Estimates, from a fitted model

# ML-estimated melting point [kelvin]; ML-estimated room-temperature thermal conductivity [W m⁻¹ K⁻¹]; ML-estimated elastic modulus [GPa]; ML-estimated shear modulus [GPa]
B$_{2}$WO$_{6}$ = 1141, 8, 90, 37.8
As$_{3}$Be$_{4}$ = 1673, 12, 140, 59
GeOs = 1794, 6.1, 190, 71
Ni$_{2}$As = 1278, 14, 100, 38.3
R3c Tl3SbO3 = 754, 0.76, 26, 9.7
PrCs$_{3}$I$_{6}$ = 950, 0.41, 13, 4.98
NiCa$_{3}$CO$_{6}$ = 1762, 2.3, 130, 49.8
LuRbF$_{4}$ = 1308, 2.2, 60, 23.7
Y$_{2}$SrS$_{4}$ = 1942, 2.2, 80, 33.4
K3PrI6 = 848, 0.54, 14, 5.6
InK$_{3}$Br$_{6}$ = 795, 0.64, 16, 6.2
RhCsI$_{4}$ (P2$_{1}$/c, monoclinic) = 700, 0.58, 16, 6.2
Co$_{3}$Zr$_{5}$ = 1400, 7.6, 100, 34.3
Mg$_{2}$C = 1838, 20, 200, 88
PbSc$_{2}$ = 1889, 3.9, 100, 40.1
NbY$_{2}$KO$_{6}$ = 2163, 2.2, 150, 57
Cs$_{3}$SrBr$_{5}$ = 994, 0.64, 18, 7.2
DyK$_{2}$Cl$_{5}$ = 918, 1.0, 24, 9.6
I4/mcm Sr5Al3 = 980, 1.1, 32, 12.7
Sn8Pt3 = 1020, 20, 110, 39.4
GaOs3 = 2044, 14, 270, 102
Pb$_{2}$Rh$_{3}$Te$_{2}$ = 1143, 7.0, 90, 34.6
Ga$_{2}$BeO$_{4}$ = 1906, 13, 280, 107